## GaP0.3125As0.6875–Al0.1875In0.8125P heterointerface, (110) orientation, at the in-plane lattice constant of Ge
ML-HSE06+SOC results
remark: this method failed a lab check
VBO (GaAs0.6875P0.3125 relative to In0.8125Al0.1875P): 0.30 eV

## Ge0.84375Si0.15625–Ge0.6875Si0.3125 heterointerface, (001) orientation, at the in-plane lattice constant of Si
ML-HSE06+SOC results
remark: this method failed a lab check
VBO (Si0.15625Ge0.84375 relative to Si0.3125Ge0.6875): 0.16 eV

## Ge0.71875Si0.28125–Ge0.9375Si0.0625 heterointerface, (110) orientation, at the in-plane lattice constant of In0.25Ga0.75As
ML-HSE06+SOC results
remark: this method failed a lab check
VBO (Si0.28125Ge0.71875 relative to Si0.0625Ge0.9375): -0.13 eV

## Cd0.4375Zn0.5625Se–CdS heterointerface, (001) orientation, at the in-plane lattice constant of Zn0.625Cd0.375Se
ML-HSE06+SOC results
remark: this method failed a lab check
VBO (Zn0.5625Cd0.4375Se relative to CdS): 0.58 eV

## CdTe–Hg0.375Cd0.625S0.3125Te0.6875 heterointerface, (001) orientation, at the in-plane lattice constant of CdTe
ML-HSE06+SOC results
remark: this method failed a lab check
VBO (CdTe relative to Hg0.375Cd0.625S0.3125Te0.6875): -0.10 eV

## Ga0.75In0.25As–In0.1875Al0.8125As0.375P0.3125Sb0.3125 heterointerface, (001) orientation, at the in-plane lattice constant of GaAs
ML-HSE06+SOC results
remark: this method failed a lab check
VBO (In0.25Ga0.75As relative to In0.1875Al0.8125As0.375P0.3125Sb0.3125): 0.02 eV

## Ga0.625In0.375P–Al0.1875In0.8125P heterointerface, (001) orientation, at the in-plane lattice constant of GaAs
ML-HSE06+SOC results
remark: this method failed a lab check
VBO (In0.375Ga0.625P relative to In0.8125Al0.1875P): 0.02 eV

## AlSb0.1875As0.8125–Ge heterointerface, (110) orientation, at the in-plane lattice constant of GaAs
ML-HSE06+SOC results
remark: this method failed a lab check
VBO (AlAs0.8125Sb0.1875 relative to Ge): -0.86 eV